Properties predicted by machine learning for materials that may not exist (not calculations).

Within ML-r²SCAN, the Au6Co2NiTi3W5(10-11) surface (No. 194) is found to have a work function Φ of 4.54 eV.